Estimates, from a fitted model

# ML-estimated total thermal conductivity [W/(m K)]; ML-estimated bulk modulus [gigapascals]; ML-estimated Debye temperature θ_D [K]; ML-estimated average atomic volume [Å³]
NbCu3Se0.9S3.1 is 3.0 44.1 280 20.7
PbSe2O3 is 1.1 39.8 200 17.42
YbZn2Bi2 is 1.9 46.0 160 27.3
Eu2Te7Br2O17 is 1.6 42.2 240 16.82
Hg2H4As2O9 is 1.7 46.6 230 11.82
KSbTe2 is 0.80 24.1 160 35.5
Ho3CoO6 is 2.9 162 410 12.79
TlGdS2 is 1.2 46.8 200 26.2
AgAs2H8TeN7O2 is 1.0 23.3 250 11.55
NdMgSeCl3 is 1.1 40.4 240 25.5
Co1.3Al1.7O4 is 8 210 690 9.64
La(CZr)2 (I4/mmm) is 19 118 400 17.80
KCl0.94Br0.06 is 4.1 17.9 220 31.5
LiLu0.99Nd0.01F4 is 4.6 87 360 11.63
Ca2.88Fe0.09Mn0.03Al1.8Ga0.2Si3O12 is 6.1 168 800 10.43
Ni0.39As0.61 is 21 125 340 15.32